Machine-learned estimates follow: all values approximate what the named method would give, and none is a calculation or measurement. Some random noise has been added.

In the ML-estimated HSE description of the (Sc_i–Cr_Si) defect complex in diamond cubic silicon, the binding energy Eb (neutral pair from neutral constituents, positive = bound) is 2.3 eV.
The ML-estimated HSE number for the pairing energy (> 0 is attractive) for neutral defects of the (O(Ge)–Ta(i)) defect complex in Ge is about 2.9 eV.
For a defect pair of selenium substituting for germanium and gold substituting for germanium in zinc-blende SiGe (ordered alloy), the complex binding energy (neutral pair from neutral constituents, positive means attraction) expected from ML-estimated HSE is about 1.4 eV.
For the CuAl/Si (110) heterointerface hosting a substitutional As atom (remark: an idealized interface), ML-estimated r²SCAN gives the interface segregation energy (referenced to the dopant inside the semiconductor, negative if the best interface site attracts it) as -1.0 eV.
When an extra Zn atom between lattice sites at the plane of contact between amorphous Hf0.7Al0.3O1.59N0.18 and SiGe (001) (remark: an idealized interface; a learned potential made the glass) is treated with ML-estimated r²SCAN, the segregation energy (dopant energy at the best interface site minus that inside the semiconductor) is -2.35 eV.
The pairing energy for neutral defects (positive means attraction) for the Na_{Ge}-Re_{Ge} associate in diamond-cubic Ge (No. 227), according to ML-estimated HSE, is about 1.6 eV.
With the ML-estimated HSE functional, the binding energy (cost of moving the two defects far apart, all species neutral) for the Si_Se substitutional defect with the Zn-on-Mo substitution as its nearest neighbour in ML MoSe2 works out to 1.4 eV.
Checked the ML-estimated HSE binding energy (positive if they attract) (between neutral defects) for the Be_Si–Zn_Si center in diamond cubic elemental silicon (Fd-3m) and got 1.2 eV.
We report the ML-estimated HSE pair binding energy (energy cost of separating the pair) for neutral defects for an antimony–antimony defect pair (Sb_O–Sb_O) in tetragonal SnO as about 0.8 eV.
Checked the ML-estimated r²SCAN segregation energy for an interface between ErSi (CrB type) and Si (110) containing In on a host lattice site (remark: an idealized interface) and got -0.4 eV.
The table lists the ML-estimated r²SCAN+rVV10 relaxed separation work (lower of the values for leaving the impurity on the film or on the substrate) for NiAl (110)/rock salt-type ZrC (001) with H at an areal density of 2.3 nm^-2 between film and substrate (remark: this method has passed no lab check, and failed one on pairs that react) as 2.0 J/m2.
The ML-estimated r²SCAN dopant segregation energy (best interface site relative to the semiconductor interior, negative if the interface is preferred) for an extra S atom between lattice sites at the junction of YGe and Ge (001) (remark: an idealized interface) is -3.24 eV.
Note on the Moᵢ-Mnᵢ complex in monoclinic hafnium dioxide: binding energy (positive if they attract) (between neutral defects) with ML-estimated HSE is 0.7 eV.
ML-estimated HSE association energy (isolated defects minus complex) for neutral pair from neutral constituents for the Nb_{i}-Al_{i} associate in silicon: 0.96 eV.
